Predictions of a model fitted to DFT for known or invented materials.

At the ML-DFT (r2SCAN) level, a (110)-oriented surface of Ag₂SnTe₃ (Cmc2₁) shows a surface energy of 0.2 J/m2. According to ML-DFT (r2SCAN), Ho2Si4CN6 (P-1) has a r2SCAN electronic dielectric constant of 5.2. According to ML-DFT (r2SCAN), a pair of Al_W and W_Al antisite defects in WPt₉Al₂ (P4/mmm) (charge: 0) has a defect formation energy E_form of a closely spaced antisite pair of -0.2 eV. According to ML-DFT-PBEsol, Sc₄NbN₅ (Immm) has an intrinsic resistivity at 300 K of 36 μΩ·cm. According to ML-DFT (r2SCAN), Co₂Ge₃Mo₄N₄ (Pm) has an estimated energy band gap of 0.0 eV. According to ML-DFT (r2SCAN), the GaN(000-1)–Zr₂Si interface has an interface energy of -1.1 J/m2. According to an ML model of the study of adsorption in HSE06+D4 (starting from r2SCAN+rVV10's structures), the (010) surface of Mg2Pd5Si3 (Cmc21) has a HSE06-D4 adsorption energy of NH₃ of -1.1 eV. At the ML-DFT (r2SCAN) level, amorphous SnO₂–In₂O₃–ZnO (70.8 mol% SnO₂, 12.4 mol% In₂O₃, 16.9 mol% ZnO) (remark: a learned potential made the glass) shows a DC dielectric constant of 15. At the ML-r2SCAN+rVV10 level, cubic BeS(100)/tetragonal Nb₄O₅(100) (remark: this method failed a lab check) shows an interface separation energy of 2.6 J/m2. At the ML-hybrid DFT (HSE06) level, Ac4O3N2 (Cmcm) shows an estimated energy band gap of 1.5 eV. According to ML-DFT (r2SCAN), a (0001)-oriented surface of MgGa₂WO₄Se₂ (P3m1) has a surface energy of 0.1 J/m2. According to ML-DFT (r2SCAN), Rb6MnMoH16 (I-42m) has an effective mass of holes of 44 m_0. According to ML-r2SCAN with HSE06's shift, amorphous (TiO₂)₀.₅(HfO₂)₀.₃(SiO₂)₀.₂ (remark: a learned potential made the glass; this method failed a lab check) has an estimated Tauc optical gap of 4.3 eV. At the ML model of a dielectric-dependent hybrid+SOC level, LaAl0.75Sc0.25O3/SrSnO3 on PrScO3(001) (remark: this method failed a lab check) shows a CBM of SrSnO₃ relative to LaAl₀.₇₅Sc₀.₂₅O₃ of -2.2 eV. At the ML-hybrid DFT (HSE06) level, Na2F2Y2O6·6H2O (C2/c) shows an estimated energy band gap of 4.7 eV. According to ML-r2SCAN+rVV10, C₁₄H₈F₁₆Hg₂N₂ (P-1) has a ΔH_f of -0.9 eV/atom. According to ML-r2SCAN+rVV10, Pd(111) on top of Ta-ended tungsten carbide-type TaN(10−11) (remark: this method failed a lab check) has a work of interfacial separation per unit area of 5.0 J/m2. At the ML-DFT (r2SCAN) level, Zr₃Hg₂C₂ (R-3m) shows an average linear thermal expansion coefficient at 300 K of 9 ppm/°C. According to ML-r2SCAN+rVV10, amorphous (Al₂O₃)₀.₄₇₁(PbO)₀.₄₄₁(TiO₂)₀.₀₈₈ (remark: a learned potential made the glass) has an elastic modulus of 73 GPa. According to ML-DFT (r2SCAN), ZrSnF6 (R-3) has a total (electronic + ionic) dielectric constant of 19. According to ML-DFT (r2SCAN), ZnRu₃Si₃ (Pnma) has a ΔH_f of -0.5 eV/atom. According to ML-r2SCAN+rVV10, orthorhombic SrH₂(001)/cubic InP(111)A, coincidence cell 4 (remark: this method failed a lab check) has an interface separation energy of 1.2 J/m2. At the ML-r2SCAN+rVV10 level, cubic ScB₁₂(100)/cubic Ge(110), coincidence cell 2 (remark: this method failed a lab check) shows an interface separation energy of 2.2 J/m2. According to ML-DFT (r2SCAN), a (121)-oriented surface of ScTa₄C₄ (I4/m) has a surface energy of 2.1 J/m2.